Approximate values: calculated results with some random noise added.

Approximate DFT-r2SCAN | the As_Ga–Sn_Ga complex in GaAs | binding energy E_b for (As_Ga–Sn_Ga)• formed from As_Ga× + Sn_Ga• (positive if bound) | 0.4 eV
Modelling In on Sn's site next to N on O's site in rutile SnO2 (P42/mnm) with approximate DFT-r2SCAN, one finds that the binding energy E_b for (In_Sn–N_O)′ formed from In_Sn′ + N_O× (positive if bound) is about -0.1 eV.
Result for substitutional Te on Ge or Si sites at the Si₀.₅Ge₀.₅/Si(110) interface (at a coverage of 1.19 × 10¹⁴ atoms cm⁻²) (remark: the alloy is an ordered stand-in), approximate DFT-HSE06 level, energy on the Ge site in the first atomic layer of Si₀.₅Ge₀.₅ relative to the main interface site: 0.0 eV.
The approximate r2SCAN+rVV10 number for the work per unit area to separate the interface into two free surfaces of I-4 Cu₂ZnSnS₄(001)/Fm-3m CdO(100) is about 1.03 J m-2.
For the metastable (2+/1+) defect level below the bottom of the conduction band for the S_O defect in bixbyite In₂O₃ (Ia-3), the approximate DFT-HSE06 value is about -0.4 eV.
In the case of CoSr on amorphous ZrO2 (remark: a learned potential made the glass), the unrelaxed interfacial separation energy per unit area from approximate DFT-r2SCAN is 2.65 J m-2.
Based on approximate HSE06 + SOC, the conduction band lineup (Al₀.₅Ga₀.₅N measured from Al₀.₈₁₂₅Ga₀.₁₈₇₅N) for Al0.8125Ga0.1875N/Al0.5Ga0.5N on GaN(0001) is estimated at about -0.55 eV.
The metastable (4+/3+) defect level above the top of the valence band for N on O's site next to Ta on Hf's site in monoclinic HfO2 (P21/c), according to approximate DFT-r2SCAN, is about 0.4 eV.
We report the approximate DFT-HSE06 3D migration barrier for vacancy-assisted diffusion of substitutional Ni on Mg sites in MgO (q = -2, unpaired electrons: 2) as about 1.6 eV.
For the Co(Hg) alloy at 400 K, the GB segregation free energy at the approximate DFT-r2SCAN level of theory is about -1.34 eV.
